ML estimates for materials that may not exist.

When monoclinic Ge2HfLi2O12TeZn2 in #14 is calculated with ML-HSE06, the total (electronic + ionic) dielectric constant is 14.4. We ran ML-r2SCAN on CoNb on amorphous HfO2 (remark: a learned potential made the glass; this method failed a lab check) and found that its effective work function is 3.82 eV.